Surrogate-model predictions

- Fm$\bar{3}$m Ar(110) grown on Fm$\bar{3}$m CaF$_{2}$(111): ML-estimated r2SCAN+rVV10 work of separation 0.11 J/m²
- P$\bar{3}$m1 CaMg$_{2}$Sb$_{2}$(0001) grown on I4/mmm OsAl$_{2}$(001): ML-estimated r2SCAN+rVV10 work of separation 1.26 J/m²
- Pm$\bar{3}$m CuAu$_{3}$(110) grown on P4/mmm CuAu(101): ML-estimated r2SCAN+rVV10 work of separation 2.39 J/m²
- P63/mmc Hf(0001) on I4/mmm Sr4P2O(101): ML-estimated r2SCAN+rVV10 (remark: this method failed a lab check: work of separation) work of separation 1.58 J/m²
- Rh(001)/AlN(11$\bar{2}$0): ML-estimated r2SCAN+rVV10 (remark: this method failed its lab check) work of separation 2.7 J/m²
- C2/m CuNbO$_{3}$(021) grown on P$\bar{3}$m1 BaMg$_{2}$P$_{2}$(10$\bar{1}$1): ML-estimated r2SCAN+rVV10 work of separation 1.21 J/m²
- Pm$\bar{3}$n V$_{3}$Sn(110) grown on P3$_{1}$21 GeO$_{2}$(10$\bar{1}$1): ML-estimated r2SCAN+rVV10 (remark: this method failed a lab check: work of separation) work of separation 3.75 J/m²
- Cmce Ga(100) on P4/nmm ZrSiSe(001): ML-estimated r2SCAN+rVV10 work of separation 0.47 J/m²
- Fm$\bar{3}$m CdF$_{2}$(110) grown on Pnma La$_{2}$TiO$_{5}$(001): ML-estimated r2SCAN+rVV10 work of separation 1.98 J/m²
- I4/mmm Gd$_{2}$BiO$_{2}$(103) grown on I4/mmm Mn$_{2}$Au(001): ML-estimated r2SCAN+rVV10 work of separation 2.16 J/m²
- Fd$\bar{3}$m ZrMo$_{2}$(100) grown on Pm$\bar{3}$m FeNi$_{3}$(100): ML-estimated r2SCAN+rVV10 work of separation 4.67 J/m²
- RbLaS2(0001) covered by copper(110): ML-estimated r2SCAN+rVV10 (remark: this method failed a lab check: work of separation) work of separation 0.32 J/m²
- Cmcm LaRh(111) grown on Pnma SnSe(100): ML-estimated r2SCAN+rVV10 (remark: this method failed a lab check: work of separation) work of separation 1.37 J/m²
- Pm-3m YbHg(110) on P-421c Pd4Se(100): ML-estimated r2SCAN+rVV10 work of separation 3.3 J/m²
- Pm-3m YAg(111) on Pbcn FeAl3Si2(001): ML-estimated r2SCAN+rVV10 work of separation 2.96 J/m²
- P$\bar{6}$m2 ZrTe(10$\bar{1}$1) grown on Pnma K$_{2}$SO$_{4}$(100): ML-estimated r2SCAN+rVV10 (remark: this method failed a lab check: work of separation) work of separation 0.81 J/m²
- I4/mmm WSi$_{2}$(001) grown on P6$_{3}$/mmc Dy(0001): ML-estimated r2SCAN+rVV10 work of separation 3.87 J/m²
- Im$\bar{3}$m W(110) grown on P6$_{3}$/mmc Mo$_{2}$GaC(10$\bar{1}$0): ML-estimated r2SCAN+rVV10 work of separation 3.22 J/m²
- Pnma Ca$_{2}$Sn(001) grown on Cmc2$_{1}$ Cs$_{2}$S$_{3}$(110): ML-estimated r2SCAN+rVV10 work of separation 0.99 J/m²
- Fm$\bar{3}$m VN(100) grown on Pm$\bar{3}$m Ti$_{3}$InN(110): ML-estimated r2SCAN+rVV10 work of separation 3.87 J/m²
- Pm-3m CuAu3(100) on Fd-3m LaRu2(100): ML-estimated r2SCAN+rVV10 work of separation 3.21 J/m²
- P6$_{3}$/mmc Ho(0001) grown on I4$_{1}$/a HfGeO$_{4}$(112): ML-estimated r2SCAN+rVV10 (remark: this method failed a lab check: work of separation) work of separation 3.29 J/m²
- P6$_{3}$mc MoN(11$\bar{2}$0) grown on Pm$\bar{3}$m HfIr$_{3}$(111): ML-estimated r2SCAN+rVV10 work of separation 4.55 J/m²
- Fm$\bar{3}$m Au(100) grown on R$\bar{3}$m KPrS$_{2}$(10$\bar{1}$4): ML-estimated r2SCAN+rVV10 (remark: this method failed a lab check: work of separation) work of separation 0.9 J/m²